formula; symmetry; system; method; remark; result
ZrRu on top of BeTe (001); -; -; ML-r2SCAN with HSE06 band edges; this method failed a lab check; Schottky barrier Φn 1.72 eV
tetragonal MoZrMg; P4/nmm, #129; -; ML-r2SCAN meta-GGA; -; estimated bandgap 0.00 eV
Cd (0001) in contact with MgSiN2 (100) (β-NaFeO2 type); -; -; ML-r2SCAN+rVV10 with HSE06 band edges; -; Schottky barrier Φn 3.20 eV
monoclinic Sn2Pd2La; P21/m, #11; -; ML-r2SCAN meta-GGA; -; plasma frequency 4.45 eV
SrCaCuF6; C2/c; -; ML-r2SCAN+U; -; CBM effective mass 48 m₀
orthorhombic TeAgSi2; Cmcm, #63; -; ML-r2SCAN meta-GGA; -; bulk modulus K 58 GPa
Cs3Sn2F7; P-3; -; ML-r2SCAN+U; -; modulus of rigidity 8.2 GPa
triclinic Al3Te5; P1, #1; -; ML-r2SCAN+rVV10; -; modulus of rigidity 15.0 GPa
tetragonal Hf16VGa3Ge9Mo3; P-42m, #111; -; ML-r2SCAN meta-GGA; -; plasma frequency 2.12 eV
alpha-CuAgPO4; -; -; ML-HSE06 hybrid DFT; -; electronic contribution to the dielectric constant 3.51
HfIr3 on top of 6H-SiC (0001); -; -; ML-r2SCAN meta-GGA; -; interfacial energy per unit area (γ_int) 1.35 J/m^2
VN (100)/monolayer HfS2; -; -; ML-r2SCAN+rVV10; -; unrelaxed work of separation W_sep 0.75 J/m^2
In0.75Ga0.25As0.4375P0.5625–InP heterointerface, pseudomorphic on GaAs(001); -; -; ML-HSE06+SOC; this method failed a lab check; CBO (InP relative to In0.75Ga0.25As0.4375P0.5625) 0.11 eV
crystalline Be3W/a-ZrO2 stack; -; -; ML-r2SCAN meta-GGA; a learned potential made the glass; unrelaxed work of separation 3.41 J/m^2
tetragonal GaZn2CuSe4; I-42m, #121; zinc-site vacancy, Δμ at the growth limit of lowest defect ΔHf; ML-r2SCAN with HSE06 band edges; further charges may be stable; formation energy with the Fermi level at midgap 0.55 eV
fcc copper; -; isolated Ni impurity; ML-r2SCAN meta-GGA; -; solution energy E_sol (elemental solute reference) 0.08 eV
monoclinic Ag2In2Sr7Se13; C2/c, #15; -; ML-r2SCAN meta-GGA; -; effective mass of holes 2.71 m₀
tetragonal CdAg2GeTe4; I-4, #82; -; ML-r2SCAN+rVV10; -; formation enthalpy -0.17 eV atom⁻¹
Ti2Ga on top of Si (110); -; -; ML-r2SCAN with HSE06 band edges; this method failed a lab check; Schottky barrier Φn 0.31 eV
Au3Sb/a-ZrO2 stack; -; -; ML-r2SCAN meta-GGA; "a learned potential made the glass; this method failed a lab check"; Φm,eff 4.58 eV
P-62m NaO(10-10) on R-3m Cs2O(0001); -; -; ML-r2SCAN+rVV10 with HSE06 band edges; -; VBO (NaO relative to Cs2O) -1.82 eV
hexagonal AlV4SiC2; P-6m2, #187; -; ML-r2SCAN, quasi-harmonic to first order; -; αV/3 at room temperature (r2SCAN) 7.1 ppm/°C
P-4m2 HgCdTe2(100) [zincblende (110)] on F-43m AlSb(110); -; -; ML-r2SCAN+rVV10; this method failed a lab check; work of separation 0.92 J/m^2
Cmce LaOS (201) on top of P21/c TaON (100); -; -; ML-r2SCAN+rVV10; this method failed a lab check; work of separation 1.35 J/m^2